{"compound": "Co5SiP2", "space_group": "P4/nmm, no. 129", "method": "ML-r2SCAN meta-GGA", "electrical resistivity at 300 K [uOhm cm]": 36.5}
{"compound": "Sr2Si", "space_group": "Fm-3m, no. 225", "system": "(111) surface plane", "method": "ML-r2SCAN meta-GGA", "ionization potential (IP) [eV]": 2.42}
{"compound": "Al2Ni2Hg", "space_group": "Cmmm", "method": "ML-r2SCAN meta-GGA", "shear modulus [GPa]": 44.9}
{"compound": "amorphous N0.56Si0.32C0.12 (ρ = 2.741 g/cm³)", "method": "ML-r²SCAN+rVV10", "remark": "a learned potential made the glass", "E_form [eV atom⁻¹]": -0.87}